These calculated values have been blurred a little, so none is exact

zinc-blende ZnS [F-43m], Cl on S's site next to a vacancy of S; approximate HSE06 (remark: the host may rearrange around Cl_S–v_S(0)); binding energy Eb (neutral defects, energy released on pairing): 0.93 eV
β-Ga2O3 [C2/m], Ca on Ga's site next to Sn on Ga's site; approximate HSE06; binding energy Eb ((Ca_Ga-Sn_Ga)[0] formed from Ca_Ga[-] + Sn_Ga[+], energy released on pairing): 0.23 eV
quartz (SiO₂) [P3₂21], Li-C pair (Liᵢ–C_O); approximate HSE06 (remark: C_O–Li_i(+1) is lower with its parts further apart); binding energy Eb ((C_O-Liᵢ)[+] formed from C_O[0] + Liᵢ[+], energy released on pairing): -0.26 eV
β-Si₃N₄ [P6₃/m], vacancy-C pair (V_N–C_N); approximate HSE06; binding energy Eb (p-type limit, EF = Ev, energy released on pairing): -0.49 eV
4H-SiC, O-F pair (Oᵢ–Fᵢ); approximate HSE06; binding energy Eb ((Fᵢ-Oᵢ)[-] formed from Fᵢ[-] + Oᵢ[0], energy released on pairing): 0.89 eV
zinc-blende ZnSe [F4̄3m], In-Cl pair (In_Zn–Cl_Se); approximate HSE06; binding energy Eb ((Cl_Se-In_Zn)[0] formed from Cl_Se[+] + In_Zn[+] + 2 e⁻, energy released on pairing): 1.16 eV
wurtzite GaN [P6₃mc], vacancy-Mn pair (V_N–Mn_Ga); approximate HSE06; binding energy Eb ((Mn_Ga-V_N)[2+] formed from Mn_Ga[+] + V_N[+], energy released on pairing): 0.16 eV
InGaZnO₄ [P2/m], N-F pair (N_O–F_O), ordered alloy; approximate HSE06 (remark: F_O–N_O(+4) may not be converged; N_O(+5) may not be converged); binding energy Eb (p-type limit, EF = Ev, energy released on pairing): -3.31 eV
diamond-cubic Ge [Fd-3m], P on Ge's site next to Sb on Ge's site; approximate HSE06; binding energy Eb (n-type limit, EF = Ec, energy released on pairing): 0.25 eV
2H-AlN, vacancy-Si pair (V_N–Si_Al); approximate HSE06 (remark: Si_Al–v_N(-4) may not be converged); binding energy Eb (n-type limit, EF = Ec, energy released on pairing): 2.88 eV
sphalerite-type CdTe, Na-Na pair (Na_Cd–Na_Cd); approximate HSE06 (remark: a lower state of Na_Cd–Na_Cd(0) may be missing); binding energy Eb (neutral defects, energy released on pairing): 1.11 eV
c-Si, Ge-B pair (Ge_Si–B_Si); approximate HSE06; binding energy Eb (neutral defects, energy released on pairing): -0.18 eV
sapphire (Al₂O₃), La-Ge pair (La_Al–Ge_Al); approximate HSE06; binding energy Eb ((Ge_Al-La_Al)[3+] formed from Ge_Al[+] + La_Al[2+], energy released on pairing): -0.24 eV
zircon-type HfSiO₄, La-F pair (La_Hf–F_O); approximate HSE06; binding energy Eb ((F_O-La_Hf)[+] formed from F_O[+] + La_Hf[0], energy released on pairing): 0.17 eV
bixbyite In₂O₃ [Ia3̄], H-H pair (Hᵢ–Hᵢ); approximate HSE06; binding energy Eb (EF = Ev + Eg/2, energy released on pairing): -0.22 eV
cubic Sc₂O₃ [Ia3̄], vacancy-Mg pair (V_O–Mg_Sc); approximate HSE06; binding energy Eb ((Mg_Sc-V_O)[-] formed from Mg_Sc[-] + V_O[0], energy released on pairing): 0.06 eV
monoclinic HfO2 [P21/c], Zr on Hf's site next to a vacancy of O; approximate HSE06; binding energy Eb ((Zr_Hf-V_O)[2-] formed from Zr_Hf[-] + V_O[-], energy released on pairing): 0.11 eV
2H-WS2 [P63/mmc], Cl on S's site next to a vacancy of W; approximate HSE06; binding energy Eb ((Cl_S-V_W)[-] formed from Cl_S[+] + V_W[2-], energy released on pairing): 2.52 eV
monoclinic ZrO₂, La-F pair (La_Zr–F_O); approximate HSE06; binding energy Eb (EF = Ev + Eg/2, energy released on pairing): 0.38 eV
ZB GaAs, As-As pair (As_Ga–As_Ga); approximate HSE06; binding energy Eb ((As_Ga-As_Ga)[3+] formed from As_Ga[+] + As_Ga[2+], energy released on pairing): -0.59 eV
cubic GaP, vacancy-Mg pair (V_P–Mg_Ga); approximate HSE06 (remark: v_P can rearrange into a lower defect); binding energy Eb (neutral defects, energy released on pairing): 2.7 eV
BN [F4̄3m], vacancy-C pair (V_N–C_N); approximate HSE06 (remark: C_N–v_N can rearrange into a lower defect; v_N can rearrange into a lower defect); binding energy Eb (neutral defects, energy released on pairing): 4.86 eV
anatase (TiO₂), vacancy-F pair (V_O–F_O); approximate HSE06; binding energy Eb (Fermi level at the host's own trapped hole's level, energy released on pairing): -0.24 eV
tetragonal SrTiO₃ [I4/mcm], Sc-Al pair (Sc_Ti–Al_Ti); approximate HSE06 (remark: sensitive to the host's soft mode; the perfect host can distort, which the reference lacks); binding energy Eb ((Al_Ti-Sc_Ti)[2-] formed from Al_Ti[-] + Sc_Ti[-], energy released on pairing): 0.04 eV